Surrogate-model predictions

Crystal	Symmetry	System	Functional	Remark	Result
HfZrO4	Pc	Fe on Hf's site next to Si on Hf's site, an ordered alloy	ML-estimated hybrid DFT (HSE06)	shallow levels aren't counted	(3-/2-) defect level above the top of the valence band 5.22 eV
α-quartz silicon(IV) oxide	#154	Mg on the Si site next to a Si vacancy	ML-hybrid DFT (HSE06)	shallow levels aren't counted	(2-/-) defect level above the top of the valence band 3.7 eV
hafnium(IV) oxide (HfO2)	#29	Be on the Hf site next to Sr on the Hf site	ML-estimated hybrid DFT (HSE06)	shallow levels aren't counted	(4-/2-) defect level above the top of the valence band 2.23 eV
monoclinic ZrO2	P21/c	Re on Zr's site next to interstitial vanadium (V, which isn't a vacancy)	ML-estimated hybrid DFT (HSE06)	shallow levels aren't counted	(0/+) defect level above the top of the valence band 3.85 eV
rhombohedral lanthanum aluminium oxide	#167	Ni on the Al site next to Sc on the La site	ML-estimated hybrid DFT (HSE06)	shallow levels aren't counted	(0/+) defect level above the top of the valence band 1.01 eV
2H-tungsten(IV) selenide	#194	Cl on the Se site next to Zr on the W site	ML-estimated hybrid DFT (HSE06)	shallow levels aren't counted	(-/0) defect level above the top of the valence band 0.16 eV
antiferrodistortive strontium titanium trioxide	-	B on the Ti site next to N on the O site	ML-hybrid DFT (HSE06)	shallow levels aren't counted	(3+/4+) defect level above the top of the valence band 1.31 eV
wurtzite ZnO	P63mc	Sb on Zn's site next to interstitial Zn	ML-estimated hybrid DFT (HSE06)	shallow levels aren't counted	(3+/4+) defect level above the top of the valence band 0.84 eV
cubic boron monoarsenide	#216	Ti on the B site next to a Cr interstitial	ML-hybrid DFT (HSE06)	shallow levels aren't counted	(0/+) defect level above the top of the valence band 1.22 eV
β-gallium sesquioxide	#12	antisite O on the Ga sublattice next to Zn on the Ga site	ML-hybrid DFT (HSE06)	shallow levels aren't counted	(+/2+) defect level above the top of the valence band 0.5 eV
hexagonal lanthanum sesquioxide	#164	Li interstitial next to a vanadium interstitial	estimated hybrid DFT (HSE06)	shallow levels aren't counted	(2-/-) defect level above the top of the valence band 5.16 eV
bixbyite diindium trioxide	-	Ba on the In site next to Lu on the In site	ML-hybrid DFT (HSE06)	shallow levels aren't counted	(-/0) defect level above the top of the valence band 0.86 eV
cubic aluminium arsenide	-	Mo on the Al site next to Na on the Al site	ML-estimated hybrid DFT (HSE06)	shallow levels aren't counted	(2-/-) defect level above the top of the valence band 1.8 eV
4H-SiC	P63mc	Co on Si's site next to interstitial C	ML-hybrid DFT (HSE06)	shallow levels aren't counted	(-/0) defect level above the top of the valence band 1.98 eV
α-aluminum(III) oxide	#167	Ta on the Al site next to Zn on the Al site	ML-hybrid DFT (HSE06)	shallow levels aren't counted	(3-/2-) defect level above the top of the valence band 7.83 eV
β-trisilicon tetranitride	#176	Al on the Si site next to O on the N site	surrogate hybrid DFT (HSE06)	shallow levels aren't counted	(2-/0) defect level above the top of the valence band 4.79 eV